Estimated by a model fitted to DFT

We ran ML-r2SCAN+rVV10 on SrSi<sub>6</sub>N<sub>8</sub> (100) [Imm2] with a PdHg (111) [P4/mmm] overlayer (remark: this method failed a lab check: work of separation) and found that its ideal work of separation (W<sub>sep</sub>) is 1.6 J m-2.
We ran ML-r2SCAN+rVV10 on cobalt monosilicide (111) [P2<sub>1</sub>3] with a Ti<sub>2</sub>AlN (0001) [P6<sub>3</sub>/mmc] overlayer and found that its ideal work of separation (W<sub>sep</sub>) is 5 J m-2.
When bismuth oxytelluride (101) [I4/mmm] with a K<sub>2</sub>PtS<sub>2</sub> (011) [Immm] overlayer is calculated with ML-r2SCAN+rVV10, the ideal work of separation (W<sub>sep</sub>) is 0.5 J m-2.
When barium stannate (100) [Pm-3m] with a Mg<sub>3</sub>NF<sub>3</sub> (100) [Pm-3m] overlayer is calculated with ML-r2SCAN+rVV10, the ideal work of separation (W<sub>sep</sub>) is 3.2 J m-2.
We ran ML-r2SCAN+rVV10 on pentatungsten trisilicide (101) [I4/mcm] with a dimolybdenum carbide (010) [Pbcn] overlayer and found that its ideal work of separation (W<sub>sep</sub>) is 5.4 J m-2.
When strontium telluride (100) [Fm-3m] with a manganese sulfide (100) [Fm-3m] overlayer is calculated with ML-r2SCAN+rVV10, the ideal work of separation (W<sub>sep</sub>) is 0.5 J m-2.
When Ge<sub>2</sub>ON<sub>2</sub> (110) [Cmc2<sub>1</sub>] with a copper germanide (001) [Pmmn] overlayer is calculated with ML-r2SCAN+rVV10 (remark: this method failed a lab check: work of separation), the ideal work of separation (W<sub>sep</sub>) is 1.5 J m-2.
When zirconium carbide (100) [Fm-3m] with a ZrRu (111) [Pm-3m] overlayer is calculated with ML-r2SCAN+rVV10, the ideal work of separation (W<sub>sep</sub>) is 3.1 J m-2.